# Values estimated by a neural network for materials that may not exist (not calculations)

β-Al₀.₅In₀.₂₅Ga₁.₂₅O₃/β-AlGaO₃ heterojunction on β-Al₀.₇₅Ga₁.₂₅O₃(001)
functional: an ML model of a dielectric-dependent hybrid + spin-orbit coupling
remark: this method failed a lab check
barrier height for holes going from β-Al₀.₅In₀.₂₅Ga₁.₂₅O₃ to β-AlGaO₃: 0.23 eV

β-Al₁.₂₅In₀.₂₅Ga₀.₅O₃/β-In₀.₂₅Ga₁.₇₅O₃ heterojunction on β-Al₀.₇₅Ga₁.₂₅O₃(001)
functional: an ML model of a dielectric-dependent hybrid + spin-orbit coupling
remark: this method failed a lab check
barrier height for holes going from β-Al₁.₂₅In₀.₂₅Ga₀.₅O₃ to β-In₀.₂₅Ga₁.₇₅O₃: -0.24 eV

KNb₀.₂₅Sb₀.₇₅O₃/LaScO₃ heterojunction on LaInO₃(001)
functional: an ML model of a dielectric-dependent hybrid + spin-orbit coupling
remark: this method failed a lab check
barrier height for holes going from KNb₀.₂₅Sb₀.₇₅O₃ to LaScO₃: -0.20 eV

Ca₀.₅Pb₀.₅TiO₃/SrSn₀.₂₅Ti₀.₇₅O₃ heterojunction on LSAT(001)
functional: an ML model of a dielectric-dependent hybrid + spin-orbit coupling
remark: this method failed a lab check
barrier height for holes going from Ca₀.₅Pb₀.₅TiO₃ to SrSn₀.₂₅Ti₀.₇₅O₃: 1.54 eV

Sr₀.₅Ca₀.₅SnO₃/LaAl₀.₇₅Sc₀.₂₅O₃ heterojunction on Ba₀.₅Pb₀.₅SnO₃(001)
functional: an ML model of a dielectric-dependent hybrid + spin-orbit coupling
remark: this method failed a lab check
barrier height for holes going from Sr₀.₅Ca₀.₅SnO₃ to LaAl₀.₇₅Sc₀.₂₅O₃: -0.70 eV

β-Al1.5Ga0.5O3/β-AlGaO3 on β-Al0.75In0.25GaO3(010)
functional: an ML model of a dielectric-dependent hybrid + spin-orbit coupling
remark: this method failed a lab check
barrier height for holes going from β-Al₁.₅Ga₀.₅O₃ to β-AlGaO₃: -0.14 eV

LaScO3/SrZr0.5Sn0.5O3 on NdScO3(001)
functional: an ML model of a dielectric-dependent hybrid + spin-orbit coupling
remark: this method failed a lab check
barrier height for holes going from LaScO₃ to SrZr₀.₅Sn₀.₅O₃: 0.72 eV

LaAl₀.₇₅Sc₀.₂₅O₃/LaAl₀.₂₅In₀.₇₅Te₃ heterojunction on PrScO₃(001)
functional: an ML model of a dielectric-dependent hybrid + spin-orbit coupling
remark: this method failed a lab check
barrier height for holes going from LaAl₀.₇₅Sc₀.₂₅O₃ to LaAl₀.₂₅In₀.₇₅Te₃: -0.48 eV

β-AlIn0.5Ga0.5O3/β-Al1.5Ga0.5O3 on β-Al0.25Ga1.75O3(−201)
functional: an ML model of a dielectric-dependent hybrid + spin-orbit coupling
remark: this method failed a lab check
barrier height for holes going from β-AlIn₀.₅Ga₀.₅O₃ to β-Al₁.₅Ga₀.₅O₃: 0.65 eV

Ca₀.₅Pb₀.₅TiO₃/K₀.₅Ag₀.₅NbO₃ heterojunction on K₀.₅Ag₀.₅TaO₃(001)
functional: an ML model of a dielectric-dependent hybrid + spin-orbit coupling
remark: this method failed a lab check
barrier height for holes going from Ca₀.₅Pb₀.₅TiO₃ to K₀.₅Ag₀.₅NbO₃: 0.87 eV

SrZr₀.₂₅Sn₀.₇₅O₃/SrZrO₃ heterojunction on PbSnO₃(001)
functional: an ML model of a dielectric-dependent hybrid + spin-orbit coupling
remark: this method failed a lab check
barrier height for holes going from SrZr₀.₂₅Sn₀.₇₅O₃ to SrZrO₃: -0.09 eV

BiAl₀.₂₅Lu₀.₇₅O₃/NaNbO₃ heterojunction on KTaO₃(001)
functional: an ML model of a dielectric-dependent hybrid + spin-orbit coupling
remark: this method failed a lab check
barrier height for holes going from BiAl₀.₂₅Lu₀.₇₅O₃ to NaNbO₃: 0.85 eV

BaSnO₃/KNbO₃ heterojunction on BaSnO₃(001)
functional: an ML model of a dielectric-dependent hybrid + spin-orbit coupling
remark: this method failed a lab check
barrier height for holes going from BaSnO₃ to KNbO₃: -0.63 eV

β-Al0.75In0.25GaO3/β-Al1.25In0.25Ga0.5O3 on β-Al0.5Ga1.5O3(010)
functional: an ML model of a dielectric-dependent hybrid + spin-orbit coupling
remark: this method failed a lab check
barrier height for holes going from β-Al₀.₇₅In₀.₂₅GaO₃ to β-Al₁.₂₅In₀.₂₅Ga₀.₅O₃: 0.17 eV

β-Al₁.₅Ga₀.₅O₃/β-Al₀.₇₅In₀.₂₅GaO₃ heterojunction on β-Al₁.₂₅Ga₀.₇₅O₃(001)
functional: an ML model of a dielectric-dependent hybrid + spin-orbit coupling
remark: this method failed a lab check
barrier height for holes going from β-Al₁.₅Ga₀.₅O₃ to β-Al₀.₇₅In₀.₂₅GaO₃: -0.33 eV

NaTaO₃/KTa₀.₂₅Sb₀.₇₅O₃ heterojunction on NaSbO₃(001)
functional: an ML model of a dielectric-dependent hybrid + spin-orbit coupling
remark: this method failed a lab check
barrier height for holes going from NaTaO₃ to KTa₀.₂₅Sb₀.₇₅O₃: 0.31 eV

Sr0.5Pb0.5TiO3/La0.5Y0.5ScO3 on KSbO3(001)
functional: an ML model of a dielectric-dependent hybrid + spin-orbit coupling
remark: this method failed a lab check
barrier height for holes going from Sr₀.₅Pb₀.₅TiO₃ to La₀.₅Y₀.₅ScO₃: 1.01 eV

β-Al₀.₇₅Ga₁.₂₅O₃/β-AlGaO₃ heterojunction on β-In₀.₂₅Ga₁.₇₅O₃(2̄01)
functional: an ML model of a dielectric-dependent hybrid + spin-orbit coupling
remark: this method failed a lab check
barrier height for holes going from β-Al₀.₇₅Ga₁.₂₅O₃ to β-AlGaO₃: 0.07 eV

CaZr₀.₅Ge₀.₅O₃/NaTaO₃ heterojunction on NaNbO₃(001)
functional: an ML model of a dielectric-dependent hybrid + spin-orbit coupling
remark: this method failed a lab check
barrier height for holes going from CaZr₀.₅Ge₀.₅O₃ to NaTaO₃: -0.15 eV

NaTaO₃/LaAl₀.₅In₀.₅O₃ heterojunction on LaScO₃(001)
functional: an ML model of a dielectric-dependent hybrid + spin-orbit coupling
remark: this method failed a lab check
barrier height for holes going from NaTaO₃ to LaAl₀.₅In₀.₅O₃: 0.09 eV

KTa₀.₇₅Nb₀.₂₅O₃/KNbO₃ heterojunction on Sr₀.₅Pb₀.₅ZrO₃(001)
functional: an ML model of a dielectric-dependent hybrid + spin-orbit coupling
remark: this method failed a lab check
barrier height for holes going from KTa₀.₇₅Nb₀.₂₅O₃ to KNbO₃: -0.10 eV

PbSn₀.₅Ti₀.₅O₃/KNbO₃ heterojunction on SrSnO₃(001)
functional: an ML model of a dielectric-dependent hybrid + spin-orbit coupling
remark: this method failed a lab check
barrier height for holes going from PbSn₀.₅Ti₀.₅O₃ to KNbO₃: 0.57 eV

BaHf0.25Ti0.75O3/BaTiO3 on La0.5Bi0.5ScO3(001)
functional: an ML model of a dielectric-dependent hybrid + spin-orbit coupling
remark: this method failed a lab check
barrier height for holes going from BaHf₀.₂₅Ti₀.₇₅O₃ to BaTiO₃: -0.27 eV

β-Al0.25Ga1.75O3/β-Ga2O3 on β-Al1.25Ga0.75O3(010)
functional: an ML model of a dielectric-dependent hybrid + spin-orbit coupling
remark: this method failed a lab check
barrier height for holes going from β-Al₀.₂₅Ga₁.₇₅O₃ to β-Ga₂O₃: 0.04 eV

KTaO₃/AgTa₀.₂₅Nb₀.₇₅O₃ heterojunction on KTa₀.₂₅Sb₀.₇₅O₃(001)
functional: an ML model of a dielectric-dependent hybrid + spin-orbit coupling
remark: this method failed a lab check
barrier height for holes going from KTaO₃ to AgTa₀.₂₅Nb₀.₇₅O₃: -0.85 eV

β-Al₁.₅Ga₀.₅O₃/β-Al₁.₂₅In₀.₂₅Ga₀.₅O₃ heterojunction on β-Al₀.₅Ga₁.₅O₃(2̄01)
functional: an ML model of a dielectric-dependent hybrid + spin-orbit coupling
remark: this method failed a lab check
barrier height for holes going from β-Al₁.₅Ga₀.₅O₃ to β-Al₁.₂₅In₀.₂₅Ga₀.₅O₃: -0.31 eV

SrZr₀.₂₅Ge₀.₇₅O₃/KNbO₃ heterojunction on AgNbO₃(001)
functional: an ML model of a dielectric-dependent hybrid + spin-orbit coupling
remark: this method failed a lab check
barrier height for holes going from SrZr₀.₂₅Ge₀.₇₅O₃ to KNbO₃: 0.05 eV

LaGaO₃/La₀.₅Y₀.₅ScO₃ heterojunction on GdScO₃(001)
functional: an ML model of a dielectric-dependent hybrid + spin-orbit coupling
remark: this method failed a lab check
barrier height for holes going from LaGaO₃ to La₀.₅Y₀.₅ScO₃: -0.02 eV

β-Al₀.₂₅Ga₁.₇₅O₃/β-Ga₂O₃ heterojunction on β-AlIn₀.₂₅Ga₀.₇₅O₃(001)
functional: an ML model of a dielectric-dependent hybrid + spin-orbit coupling
remark: this method failed a lab check
barrier height for holes going from β-Al₀.₂₅Ga₁.₇₅O₃ to β-Ga₂O₃: 0.00 eV

PbZrO3/KNbO3 on Ba0.5Pb0.5SnO3(001)
functional: an ML model of a dielectric-dependent hybrid + spin-orbit coupling
remark: this method failed a lab check
barrier height for holes going from PbZrO₃ to KNbO₃: 0.51 eV

β-In₀.₂₅Ga₁.₇₅O₃/β-AlGaO₃ heterojunction on β-Al₀.₅Ga₁.₅O₃(001)
functional: an ML model of a dielectric-dependent hybrid + spin-orbit coupling
remark: this method failed a lab check
barrier height for holes going from β-In₀.₂₅Ga₁.₇₅O₃ to β-AlGaO₃: 0.15 eV

LaGaO₃/SrSnO₃ heterojunction on AgTa₀.₇₅Nb₀.₂₅O₃(001)
functional: an ML model of a dielectric-dependent hybrid + spin-orbit coupling
remark: this method failed a lab check
barrier height for holes going from LaGaO₃ to SrSnO₃: 0.70 eV